| Crystal | Space group | Method | Resistivity times mean free path along best axis [×10⁻¹⁶ Ω m²] |
|---|---|---|---|
| YRhGa | P63/mmc | ML-r2SCAN | 9.2 |
| RhTa2Zr6 | Immm | ML-r2SCAN | 14.6 |
| Pd3Ag8Mg11 | C2/c | ML-r2SCAN | 10.9 |
| Cd3RhFe2 | Cmmm | ML-r2SCAN | 14.2 |
| Pt6AuGa | P4/mmm | ML-r2SCAN | 7.2 |
| FeTh3N | Cmcm | ML-r2SCAN | 15.3 |
| Al3NiSr3 | Fmmm | ML-r2SCAN | 15.1 |
| Sr2MgAg | Amm2 | ML-r2SCAN | 14.9 |
| La2IrPd3In2 | C2/m | ML-r2SCAN | 14.8 |
| Al7Au4Sr3 | C2/m | ML-r2SCAN | 13.7 |
| NbNi4Zn | P21/m | ML-r2SCAN | 13.0 |
| YMg21In3Cu15Sn4 | Cmmm | ML-r2SCAN | 14.3 |
| CaV2Fe43Cu2 | Pmmn | ML-r2SCAN | 13.2 |
| In2Al5Mn2Y4 | I-4m2 | ML-r2SCAN | 24.2 |
| HfScSiSbMo2C | R-3m | ML-r2SCAN | 19.8 |
| Pd14NiAu | P4/mmm | ML-r2SCAN | 8.5 |
| AgZn2 | Cmcm | ML-r2SCAN | 8.6 |
| SnCo2Au2 | C2/c | ML-r2SCAN | 16.0 |
| Sb6SiO2N2 | C2/m | ML-r2SCAN | 47.4 |
| Pt2Ag8In | C2/m | ML-r2SCAN | 11.5 |
| Sn2Au3Sr8 | Cmmm | ML-r2SCAN | 31.9 |
| Y4SbPSe2 | P2/m | ML-r2SCAN | 19.3 |
| Fe2Hf6Si | Immm | ML-r2SCAN | 23.8 |
| Ti5ZrC6 | C2/m | ML-r2SCAN | 24.1 |